These calculated values have been blurred a little, so none is exact.

The short answer is that the approximate r2SCAN meta-GGA lowest site segregation energy ΔE_seg for the Cu(Tl) alloy at 650 K is about -1.09 eV.
Approximate HSE06 hybrid DFT | Al on Si's site next to Ga on Si's site in α-quartz SiO2 (P3221) | binding energy Eb for neutral defects (positive means attraction) | 0.6 eV
The binding energy Eb for neutral defects (positive means attraction) for the Ga_{Zn}–V_{Zn} center in InGaZnO4 (P2/m, compositionally ordered alloy) (remark: the host may rearrange around v_Zn(0)), according to approximate HSE06 hybrid DFT, is 2.4 eV.
For tetragonal MgTa2O6 (101) on rhombohedral AlF3 (01-12), the approximate r2SCAN+rVV10 with HSE06 band edges conduction-band edge of MgTa2O6 above that of AlF3 is about -3.26 eV.
Q: What is the approximate HSE06 hybrid DFT band offset shift (AlN − GaN) for Sc in place of Al or Ga at the interface of AlN on GaN(0001) (2.85×10¹⁴ per cm²)? A: about -0.03 eV.
Q: What is the approximate r2SCAN+rVV10 unrelaxed W_sep for WSi2 (110)/1L GeS (remark: the sheet didn't stay whole)? A: about 1.71 J/m².
The approximate r2SCAN+rVV10 with HSE06 band edges result for the valence-band edge of TiO2 above that of GeTe of TiO2 (100) (P4_2/mnm) on cubic GeTe (100) is about -3.52 eV.
Evaluating the valence-band edge of PtSSe above that of PtSeTe for PtSeTe/PtSSe bilayer (remark: this method failed a lab check: barrier for holes) with approximate r2SCAN+rVV10 with HSE06 band edges gives -1.14 eV.
For O-terminated delafossite-type PdCoO2 (0001) with a TiAl (101) overlayer (remark: this method failed its lab check), the approximate r2SCAN+rVV10 reversible work per unit area to separate the interface into two free surfaces is 5.05 J/m².
Based on approximate r2SCAN meta-GGA, the interface segregation energy with respect to a bulk-like site in GaN for bismuth substituted for nitrogen at the interface of In0.25Ga0.75N grown on GaN(0001) (2.85×10¹⁴/cm²) is estimated at -0.73 eV.
Estimated charge-state transition level (+1/0) under the CBM for the N_{O}–V_{O} center in MgO (Fm-3m) (approximate HSE06 hybrid DFT): about 3.33 eV.
The entry for MoSeS/Mo0.5W0.5S2 bilayer (remark: this method failed a lab check: barrier for holes) records the approximate r2SCAN+rVV10 with HSE06 band edges valence-band edge of Mo0.5W0.5S2 above that of MoSeS as 0.18 eV.
